Surrogate-model predictions

Pm-3m HoTl(100) on Fm-3m Na2O(110)
functional: surrogate r2SCAN+rVV10
remark: this method failed a lab check: work of separation
separation work: 1.87 J m-2

HoRh(110)/W₅Si₃(100) interface
functional: surrogate r2SCAN+rVV10
separation work: 2.92 J m-2

TaNi₂(110)/Ti₂InN(0001) interface
functional: surrogate r2SCAN+rVV10
separation work: 4.86 J m-2

Pm-3m SrTl(110) on P-3m1 Mg3Sb2(0001)
functional: surrogate r2SCAN+rVV10
remark: this method failed a lab check: work of separation
separation work: 1.12 J m-2

LiPb(10-11)/Bi₂O₂Se(101) interface
functional: surrogate r2SCAN+rVV10
remark: this method failed a lab check: work of separation
separation work: 1.27 J m-2

TiRu(100)/Ta₂C(01-11) interface
functional: surrogate r2SCAN+rVV10
separation work: 4.36 J m-2

HfB₂(10-11)/MgO₂H₂(0001) interface
functional: surrogate r2SCAN+rVV10
remark: this method failed a lab check: work of separation
separation work: 0.67 J m-2

I4/mcm Ni2B(110) on P63/mmc Zr(10-10)
functional: surrogate r2SCAN+rVV10
separation work: 4.64 J m-2

Mg(0001)/Bi₂Ir₂O₇(111) interface
functional: surrogate r2SCAN+rVV10
separation work: 3.17 J m-2

Cmce BaSiN2(010) on R-3c LaAlO3(10-14)
functional: surrogate r2SCAN+rVV10
separation work: 0.69 J m-2

B(10-11)/Bi₂Te₃(0001) interface
functional: surrogate r2SCAN+rVV10
separation work: 1.49 J m-2

RhSi(111)/TiW(111) [bcc (111)] interface
functional: surrogate r2SCAN+rVV10
separation work: 5.14 J m-2

P63/mmc Ta2AlC(0001) on Fm-3m PtIn2(110)
functional: surrogate r2SCAN+rVV10
separation work: 3.64 J m-2

Pm-3m TaIr3(110) on I4/m Ga2Te5(101)
functional: surrogate r2SCAN+rVV10
remark: this method failed a lab check: work of separation
separation work: 3 J m-2

P21/c HfO2(10-1) on P-3m1 CaCd2As2(10-11)
functional: surrogate r2SCAN+rVV10
separation work: 0.94 J m-2

I4/mcm Ta2Ni(101) on P-3m1 TiSe2(0001)
functional: surrogate r2SCAN+rVV10
separation work: 2.28 J m-2